# Estimates from a network trained on simulations for real and hypothetical materials (not simulated directly)

With ML-r²SCAN, we obtain for Ag3Ga2 in Fdd2 an interband ε2 (3 eV) of 9.4.
Calculations on PrHfGaGe3 in No. 38 with ML-r²SCAN yield an interband ε2 (3 eV) of 18.6.
Calculations on Pd3Co2B in Cmmm with ML-r²SCAN yield an interband ε2 (3 eV) of 11.9.
Calculations on Sc2TiPt5 in No. 55 with ML-r²SCAN yield an interband ε2 (3 eV) of 17.4.
Calculations on V2Ni5Rh2 in No. 25 with ML-r²SCAN yield an interband ε2 (3 eV) of 22.8.
Calculations on CuS2Co in I4/mmm with ML-r2SCAN+rVV10 yield an interband ε2 (3 eV) of 7.68.
Calculations on Ca2YSn2 in No. 12 with ML-r²SCAN yield an interband ε2 (3 eV) of 11.6.
Calculations on La4CdF2S in P2/m with ML-r2SCAN+rVV10 yield an interband ε2 (3 eV) of 4.62.
Calculations on YTi8Ge2Te18Se in No. 216 with ML-r²SCAN yield an interband ε2 (3 eV) of 11.1.
Calculations on CuMoTa2S4 in No. 164 with ML-r²SCAN yield an interband ε2 (3 eV) of 11.8.
With ML-r²SCAN, we obtain for SrLa2Mg in No. 71 an interband ε2 (3 eV) of 6.49.
With ML-r²SCAN, we obtain for YZnFe2C in P4/mmm an interband ε2 (3 eV) of 12.2.
Calculations on Ca3AsO in No. 63 with ML-r2SCAN+rVV10 yield an interband ε2 (3 eV) of 4.41.
Calculations on LaZr2Tl6Ag3 in No. 65 with ML-r²SCAN yield an interband ε2 (3 eV) of 15.0.
With ML-r2SCAN+rVV10, we obtain for Y8SnSbAs5PS4 in No. 166 an interband ε2 (3 eV) of 8.5.
With ML-r2SCAN+rVV10, we obtain for La4CdTe2O in No. 10 an interband ε2 (3 eV) of 5.74.